{"formula": "In0.75Al0.25As0.8125P0.1875/Cd0.875Hg0.125S heterojunction, coherently strained to (001)-oriented InP", "xc": "ML-HSE06 + spin-orbit coupling", "remark": "this method failed a lab check", "CBO (second layer − the first layer) [eV]": -0.33}
{"formula": "tetragonal B2 Fe4 Hf1", "sg": "P42/mnm", "xc": "ML-r²SCAN, quasi-harmonic to first order", "r²SCAN orientation-averaged coefficient of linear thermal expansion at 300 K [ppm/K]": 8.4}
{"formula": "rhombohedral Ca2 K3 Na3 Si16", "sg": "R-3m", "xc": "ML-DFT-r2SCAN", "shear elastic modulus [GPa]": 35.4}
{"formula": "La2MnInS5", "sg": "Cmc21", "xc": "ML-DFT-HSE06", "predicted E_gap [eV]": 0.00}
{"formula": "AlN(0001) with a La3In overlayer", "xc": "ML-DFT-r2SCAN", "interfacial energy [J/m^2]": 1.11}
{"formula": "orthorhombic Mo2 N1 W1", "sg": "Pmma", "xc": "ML-DFT-r2SCAN", "E_f [eV/atom]": -0.26}
{"formula": "Fe5Mn", "sg": "P4/mmm", "case": "(100) surface", "xc": "ML-DFT-r2SCAN", "work function [eV]": 3.82}
{"formula": "rhombohedral Au9 In2 Zn9 Zr4", "sg": "R3m", "xc": "ML-DFT-r2SCAN", "predicted E_gap [eV]": 0.00}
{"formula": "rhombohedral Ag1 O2 Sc1", "sg": "R-3m", "case": "(01-12) surface plane, from the bulk band edges", "xc": "ML-DFT-r2SCAN", "ionization energy [eV]": 5.53}
{"formula": "a-SiO2/a-HfO2 heterostructure with a ternary oxide interlayer of 75 cation% Y and 25 cation% Al", "xc": "ML-DFT-r2SCAN", "remark": "a learned potential made the glass; this method failed a lab check; the HfO2 is largely crystalline", "threshold voltage shift [V]": -0.288}
{"formula": "orthorhombic Ga1 Ni1 Tb2", "sg": "Amm2", "xc": "ML-DFT-r2SCAN", "free-carrier plasma frequency [eV]": 3.29}
{"formula": "tetragonal As1 La1 O1 Ti1", "sg": "P4/nmm", "xc": "ML-DFT-r2SCAN", "shear elastic modulus [GPa]": 39.3}
{"formula": "amorphous (Zr0.47Hf0.42Si0.11)O2", "xc": "ML-r²SCAN+rVV10", "remark": "a learned potential made the glass", "elastic modulus [GPa]": 134}
{"formula": "amorphous Ga16.9In8.6Si8.6Ge3.4O62.4", "xc": "ML-r²SCAN+rVV10", "remark": "a learned potential made the glass", "formation energy relative to the pure elements [eV/atom]": -2.16}
{"formula": "Bi(0001) on YAlO3(100) (orthorhombic perovskite structure)", "xc": "ML-r²SCAN+rVV10", "remark": "this method failed a lab check", "work of separation [J/m^2]": 0.42}
{"formula": "rhombohedral calcium hexafluorosilicate", "sg": "R-3", "xc": "ML-r²SCAN+rVV10", "E_f [eV/atom]": -3.79}